Estimates from a network trained on simulations for materials that may not exist (not first-principles results).

crystal & symmetry & theory & estimated band gap [eV] \\
\hline
AgCuF$_5$ & C2/c, #15 & ML-DFT-r2SCAN & 0.36 \\
Sc$_4$In$_5$IrPt & Cm, #8 & ML-DFT-r2SCAN & 0.00 \\